Neural-network predictions for real and hypothetical materials (not first-principles results).

When SnOSe in No. 64 is calculated with ML-DFT-r2SCAN, the formation energy is -0.99 eV/atom.